Crystal; Space group; Case; Method; Surface energy [J/m²]
TaV3Ga2Ni6; P63/mmc; (0001) surface; ML-r²SCAN; 2.12